Estimates, from a fitted model

compound | ML-estimated band-gap energy [electronvolts]
La0.99Gd0.01NbO4 (P21/c, no. 14): 4.37
Fm-3m Cs2SnH0.9Cl5.1: 3.71
Cu1.25Ag0.75ZnSnSe4: 0.99
C3CaCl3H2OS: 4.27
Tl2SnTe3: 0.34
NaFe2BiO5: 1.79
FeSnSbS: 0.28
K3Cu(BO2)5: 2.87
Ga1.8In0.2SnGeS6: 2.16
Rb2IrCl4Br2: 1.56
Eu2MnSi2S6O: 2.54
CaMg2Ga1.25Al0.75N4: 3.37
Na2SrSi0.04Ge0.96S4: 3.84
Ga0.97In0.03P: 2.25
In0.9Ga0.1As0.3P0.7: 1.19
CuBr0.96F0.04: 2.98